Neural-network predictions for possibly hypothetical materials (not first-principles results)

ML-HSE06 + SOC predicts that the interface of Si1−xGex (x = 0.625) with Si1−xGex (x = 0.0625) (substrate: Si(110)) (remark: this method failed a lab check) has an E_c(Si0.9375Ge0.0625) - E_c(Si0.375Ge0.625) of -0.10 eV.
ML-HSE06 + SOC predicts that InAs/MgS on In0.75Al0.25As(001) (remark: this method failed a lab check) has an E_c(MgS) - E_c(InAs) of 1.39 eV.
ML-HSE06 + SOC gives the interface of In0.75Ga0.25As0.6875P0.3125 with In0.0625Al0.5625Ga0.375As0.375Sb0.625 (substrate: InP(001)) (remark: this method failed a lab check) an E_c(In0.0625Al0.5625Ga0.375As0.375Sb0.625) - E_c(In0.75Ga0.25As0.6875P0.3125) of 1.01 eV.
ML-HSE06 + SOC predicts that the interface of Al0.375Ga0.625P0.0625Sb0.9375 with Al0.25Ga0.75As0.1875Sb0.8125 (substrate: GaAs(001)) (remark: this method failed a lab check) has an E_c(Al0.25Ga0.75As0.1875Sb0.8125) - E_c(Al0.375Ga0.625P0.0625Sb0.9375) of 0.11 eV.
ML-HSE06 + SOC predicts that the interface of InxAl1−xSb (x = 0.1875) with AlxGa1−xSb (x = 0.875) (substrate: GaSb(110)) (remark: this method failed a lab check) has an E_c(Al0.875Ga0.125Sb) - E_c(In0.1875Al0.8125Sb) of 0.05 eV.
ML-HSE06 + SOC gives Zn0.1875Cd0.8125S/In0.5625Ga0.4375As on GaAs0.625Sb0.375(001) (remark: this method failed a lab check) an E_c(In0.5625Ga0.4375As) - E_c(Zn0.1875Cd0.8125S) of -0.14 eV.
ML-HSE06 + SOC gives the interface of In0.125Al0.625Ga0.25As0.5Sb0.5 with AlxGa1−xP (x = 0.5) (substrate: In0.125Al0.875P(001)) (remark: this method failed a lab check) an E_c(Al0.5Ga0.5P) - E_c(In0.125Al0.625Ga0.25As0.5Sb0.5) of 0.05 eV.
ML-HSE06 + SOC gives the interface of Cd0.5625Mg0.4375Se0.75Te0.25 with CdSe (substrate: GaSb(110)) (remark: this method failed a lab check) an E_c(CdSe) - E_c(Cd0.5625Mg0.4375Se0.75Te0.25) of -0.57 eV.
ML-HSE06 + SOC gives the interface of In0.1875Al0.25Ga0.5625As0.375P0.625 with Al0.1875Ga0.8125As0.75P0.25 (substrate: GaAs(110)) (remark: this method failed a lab check) an E_c(Al0.1875Ga0.8125As0.75P0.25) - E_c(In0.1875Al0.25Ga0.5625As0.375P0.625) of -0.09 eV.
ML-HSE06 + SOC predicts that Ge/Si0.21875Ge0.65625Sn0.125 on Si(110) (remark: this method failed a lab check) has an E_c(Si0.21875Ge0.65625Sn0.125) - E_c(Ge) of -0.26 eV.
ML-HSE06 + SOC predicts that MgS0.3125Se0.6875/GaSb on GaSb(110) (remark: this method failed a lab check) has an E_c(GaSb) - E_c(MgS0.3125Se0.6875) of -0.07 eV.
ML-HSE06 + SOC predicts that the interface of GaAs1−xPx (x = 0.0625) with InxGa1−xAs (x = 0.0625) (substrate: InP(110)) (remark: this method failed a lab check) has an E_c(In0.0625Ga0.9375As) - E_c(GaAs0.9375P0.0625) of -0.04 eV.
ML-HSE06 + SOC predicts that Zn0.3125Cd0.6875Se/In0.625Ga0.375As0.8125P0.1875 on GaAs(001) (remark: this method failed a lab check) has an E_c(In0.625Ga0.375As0.8125P0.1875) - E_c(Zn0.3125Cd0.6875Se) of 0.04 eV.
ML-HSE06 + SOC gives the interface of In0.9375Al0.0625As0.5625P0.4375 with Al0.9375Ga0.0625As0.3125Sb0.6875 (substrate: GaSb(001)) (remark: this method failed a lab check) an E_c(Al0.9375Ga0.0625As0.3125Sb0.6875) - E_c(In0.9375Al0.0625As0.5625P0.4375) of 0.92 eV.
ML-HSE06 + SOC gives Cd0.25Mg0.75S0.875Se0.125/In0.4375Al0.4375Ga0.125P on InP(110) (remark: this method failed a lab check) an E_c(In0.4375Al0.4375Ga0.125P) - E_c(Cd0.25Mg0.75S0.875Se0.125) of -0.08 eV.
ML-HSE06 + SOC predicts that GaAs0.0625P0.375Sb0.5625/In0.625Ga0.375P on Al0.6875Ga0.3125P(001) (remark: this method failed a lab check) has an E_c(In0.625Ga0.375P) - E_c(GaAs0.0625P0.375Sb0.5625) of 0.06 eV.
ML-HSE06 + SOC predicts that the interface of Si1−xGex (x = 0.25) with Si1−xGex (x = 0.125) (substrate: Si0.5Ge0.5(001)) (remark: this method failed a lab check) has an E_c(Si0.875Ge0.125) - E_c(Si0.75Ge0.25) of -0.11 eV.
ML-HSE06 + SOC gives Zn0.125Cd0.5Mg0.375S0.4375Se0.5625/Hg0.4375Zn0.5Mg0.0625Se0.8125Te0.1875 on Zn0.25Cd0.75Se(001) (remark: this method failed a lab check) an E_c(Hg0.4375Zn0.5Mg0.0625Se0.8125Te0.1875) - E_c(Zn0.125Cd0.5Mg0.375S0.4375Se0.5625) of -0.68 eV.
ML-HSE06 + SOC gives the interface of In0.25Ga0.75P0.375Sb0.625 with HgxMg1−xTe (x = 0.3125) (substrate: GaSb(001)) (remark: this method failed a lab check) an E_c(Hg0.3125Mg0.6875Te) - E_c(In0.25Ga0.75P0.375Sb0.625) of 0.46 eV.
ML-HSE06 + SOC predicts that the interface of In0.1875Ga0.8125As0.8125Sb0.1875 with InxGa1−xP (x = 0.875) (substrate: GaP(001)) (remark: this method failed a lab check) has an E_c(In0.875Ga0.125P) - E_c(In0.1875Ga0.8125As0.8125Sb0.1875) of -0.06 eV.
ML-HSE06 + SOC predicts that the interface of In0.3125Ga0.6875As0.9375P0.0625 with InxAl1−xAs (x = 0.8125) (substrate: GaAs(001)) (remark: this method failed a lab check) has an E_c(In0.8125Al0.1875As) - E_c(In0.3125Ga0.6875As0.9375P0.0625) of -0.06 eV.
ML-HSE06 + SOC gives MgS0.3125Se0.6875/In0.0625Ga0.9375P0.25Sb0.75 on InP(001) (remark: this method failed a lab check) an E_c(In0.0625Ga0.9375P0.25Sb0.75) - E_c(MgS0.3125Se0.6875) of -0.33 eV.
ML-HSE06 + SOC predicts that the interface of In0.5625Al0.0625Ga0.375As with InxAl1−xAs (x = 0.3125) (substrate: AlAs0.1875Sb0.8125(110)) (remark: this method failed a lab check) has an E_c(In0.3125Al0.6875As) - E_c(In0.5625Al0.0625Ga0.375As) of 0.65 eV.
ML-HSE06 + SOC predicts that AlP/In0.125Ga0.875As0.8125P0.1875 on GaAs(001) (remark: this method failed a lab check) has an E_c(In0.125Ga0.875As0.8125P0.1875) - E_c(AlP) of 0.30 eV.